## amorphous tantalum strontium oxide (Ta0.5Sr0.5O1.75)
ML-r²SCAN+rVV10 results
remark: a learned potential made the glass
E_form: -3.24 eV/atom